Learned estimates of DFT results.

With ML-r²SCAN, we obtain for CaMg2P2 (I41md, no. 109) an estimated band gap of 1.7 eV.

Calculations on the (1 1 0) surface of Ba2Mn2O5 (Ama2, no. 40) with ML-r²SCAN yield an ionization potential of 3.2 eV.

With ML-HSE06, we obtain for the (0 1 0) surface of Cu2MgSiSe4 (Pmn21, no. 31) (from the bulk band edges) an ionization potential of 5.6 eV.

Calculations on ZrCu6In6 (Immm) with ML-r²SCAN yield a plasma frequency of 4.7 eV.

With an ML model of a dielectric-dependent hybrid + SOC, we obtain for the K0.5Ag0.5NbO3/La0.5Bi0.5Al0.5Ga0.5O3 heterojunction on a (001) SrTiO3 substrate (remark: this method failed a lab check) an electron barrier from the first layer into the second of 1.5 eV.

Calculations on a Sc3In/Si(111) Schottky contact, with segregated P with ML-r²SCAN yield an interface energy of -0.9 J/m².

Calculations on the F vacancy (V_F) in Ca2Mg3F10 (C2, no. 5) with ML-HSE06 (remark: further charges may be stable) yield a transition level above valence band (0/-1) of 8.3 eV.

With ML-r²SCAN, we obtain for a RhSn2/ZnS(001) Schottky contact an interface energy of 1.0 J/m².

With ML-r²SCAN, we obtain for Ca2LaSc3Si6Au7 (I-4m2) a bulk modulus of 102 GPa.

Calculations on AgAuV2O6 (Cmcm) with ML-r2SCAN+U yield an estimated band gap of 1.6 eV.

With ML-r2SCAN+rVV10 with HSE06 band edges, we obtain for the GeS(001) (Pnma)/Dy2O3(110) (Ia-3) heterojunction (remark: 4f levels left out) a valence offset (film less substrate) of 2.8 eV.

With ML-r²SCAN, we obtain for Ga/Sm site exchange in Sm3Ga2Ge4 (C2/m, no. 12) (charge: 0) an energy to exchange two nearby atoms of 2.5 eV.

With ML-r²SCAN, we obtain for Nb8Ga3CoO26 (C2/c, no. 15) a bulk modulus of 207 GPa.

Calculations on the (01-11) surface of Hf3TiV2O9 (P-3m1, no. 164) with ML-r²SCAN yield a surface energy of 1.3 J/m².

Calculations on the CuI(110) (F-43m)/Cs2ZrCl6(110) (Fm-3m) heterojunction with ML-r2SCAN+rVV10 with HSE06 band edges yield a valence offset (film less substrate) of 3.1 eV.

Calculations on F-43m InP(110) on P4/nmm Bi2OS2(001) with ML-r2SCAN+rVV10 with HSE06 band edges yield a valence offset (film less substrate) of 0.3 eV.

Calculations on the (10-11) surface of W6Ir7 (R-3m, no. 166) with ML-r²SCAN yield a surface energy of 3.1 J/m².

Calculations on amorphous Zr40Te16Se44 with ML-r2SCAN with HSE06's shift (remark: a learned potential made the glass; this method failed a lab check) yield an estimated Tauc gap of 1.9 eV.

With ML-r2SCAN+rVV10, we obtain for Al2Se2S (C2/m) a hole mass of 1.2 m_e.

With ML-r²SCAN, we obtain for Y2WO6 (P212121, no. 19) an energy of formation of -3.3 eV per atom.

Calculations on a MgGa2/β-Ga2O3(-201) Schottky contact with ML-r²SCAN yield an interface energy of -1.0 J/m².

Calculations on La3Zr3Pd2WO18 (Pnnm, no. 58) with ML-HSE06 yield an electronic permittivity of 5.5.

With ML-r²SCAN, we obtain for the (041) surface of Sc2ReB6 (Pbam) a surface energy of 2.6 J/m².

With ML-r²SCAN, we obtain for a crystalline TaPtN2 gate electrode on amorphous Al2O3 (remark: a learned potential made the glass) a unrelaxed work of separation of 1.3 J/m².

With ML-r²SCAN, we obtain for BaCoGa6 (P4/mmm) an energy of formation of -0.3 eV per atom.

With ML-r2SCAN with hybrid band edges, we obtain for amorphous B0.8La0.2O1.5 on SiGe3 (remark: a learned potential made the glass; this method failed a lab check) an electron barrier of 3.8 eV.

Calculations on bilayer CdI4N2H4Cl2 with ML-r2SCAN+rVV10 (remark: this method failed a lab check) yield a work of separation of 0.28 J/m².

With ML-r2SCAN+rVV10 with HSE06 band edges, we obtain for Pm-3m CsBr(110) on F-43m GaAs(111)A, fit 3 a valence offset (film less substrate) of -2.7 eV.

Calculations on Y24Co8SnPd7 (P4/mmm, no. 123) with ML-LDA yield a bulk modulus of 80 GPa.

Calculations on the (0001) surface of ScZrNb4 (P-3m1) with ML-PBEsol yield a work function of 3.2 eV.

Calculations on VW5Hf4 (P4/mmm) with ML-r²SCAN yield a shear modulus of 64 GPa.

Calculations on phosphorus in copper at 650 K with ML-r²SCAN yield a free energy of segregation to grain boundaries of -0.9 eV.